# Properties predicted by machine learning for known or invented materials

According to ML-r2SCAN+rVV10, Cs2Mg3Se2S6 (space group Pmn21) (at 300 K) has a median mean free path Λ of thermal energy carriers of 8.7 nm.

At the ML-r2SCAN level, CaBi2SiO6 (space group C2/c) (at 300 K) shows a median mean free path Λ of thermal energy carriers of 5.6 nm.

At the ML-r2SCAN level, LaPC2 (space group C2/c) (at 300 K) shows a median mean free path Λ of thermal energy carriers of 54 nm.

According to ML-r2SCAN+rVV10, SrCa2Bi2 (space group P-3m1) (at 300 K) has a median mean free path Λ of thermal energy carriers of 39 nm.

According to ML-r2SCAN+U, NiSeSO6 (space group P1) (at 300 K) has a median mean free path Λ of thermal energy carriers of 14.0 nm.

At the ML-r2SCAN+U level, GaPdAsO6 (space group P-31c) (at 300 K) shows a median mean free path Λ of thermal energy carriers of 78 nm.

At the ML-r2SCAN level, Rb2OsO2Br4 (space group I4/mmm) (at 300 K) shows a median mean free path Λ of thermal energy carriers of 5.0 nm.

At the ML-r2SCAN+U level, GaCu2AsHO7 (space group P-1) (at 300 K) shows a median mean free path Λ of thermal energy carriers of 36.1 nm.

At the ML-r2SCAN level, NaAgSiF6 (space group P212121) (at 300 K) shows a median mean free path Λ of thermal energy carriers of 2.61 nm.

At the ML-r2SCAN+U level, Ga2YCrO6 (space group R3) (at 300 K) shows a median mean free path Λ of thermal energy carriers of 54 nm.

According to ML-r2SCAN, Sr6LuAl(BO3)6 (space group R-3) (at 300 K) has a median mean free path Λ of thermal energy carriers of 27.1 nm.

At the ML-r2SCAN+U level, MnSnO3 (space group C2/c) (at 300 K) shows a median mean free path Λ of thermal energy carriers of 61 nm.

According to ML-r2SCAN, SrPdTeO6 (space group P312) (at 300 K) has a median mean free path Λ of thermal energy carriers of 36.3 nm.

According to ML-r2SCAN, LaYTiO5 (space group Pnma) (at 300 K) has a median mean free path Λ of thermal energy carriers of 42 nm.

At the ML-r2SCAN+rVV10 level, Tb3Ti2Cu6Te9I5 (space group P21/c) (at 300 K) shows a median mean free path Λ of thermal energy carriers of 26.1 nm.

At the ML-r2SCAN level, ErVO4 (space group P2/c) (at 300 K) shows a median mean free path Λ of thermal energy carriers of 13.7 nm.

According to ML-r2SCAN, ZnFeON (space group Pca21) (at 300 K) has a median mean free path Λ of thermal energy carriers of 166 nm.

According to ML-r2SCAN, Sr3Mo2O9 (space group P-1) (at 300 K) has a median mean free path Λ of thermal energy carriers of 4.3 nm.

At the ML-r2SCAN+rVV10 level, CdAlSbS (space group R3m) (at 300 K) shows a median mean free path Λ of thermal energy carriers of 107 nm.

According to ML-r2SCAN, MgTiIrIn (space group F-43m) (at 300 K) has a median mean free path Λ of thermal energy carriers of 25.9 nm.

At the ML-r2SCAN+rVV10 level, Sr3SbBr3 (space group Pm-3m) (at 300 K) shows a median mean free path Λ of thermal energy carriers of 8.1 nm.

At the ML-r2SCAN level, MgTiN2 (space group P63/mmc) (at 300 K) shows a median mean free path Λ of thermal energy carriers of 16.5 nm.

According to ML-r2SCAN, LiFe5Cu15Si6S11 (space group F-43m) (at 300 K) has a median mean free path Λ of thermal energy carriers of 39 nm.

At the ML-r2SCAN+U+rVV10 level, Ti11Mn15V3Se36O14 (space group Cm) (at 300 K) shows a median mean free path Λ of thermal energy carriers of 34.3 nm.